# Values estimated by a neural network for known or invented materials (not calculations)

1. Si in hcp Co at 850 K: ML-r²SCAN Gibbs energy of GB segregation -0.25 eV
2. GdLiBr4 in P-1: ML-r2SCAN+rVV10 predicted band gap Eg 3.05 eV
3. a-ZrO2–WHf interface: ML-r²SCAN (remark: a learned potential made the glass) ideal work of separation with unrelaxed surfaces 4.10 J/m²
4. barium selenide(210) slab in Fm-3m, from the bulk band edges: ML-r2SCAN+rVV10 ionization potential (IP) 4.63 eV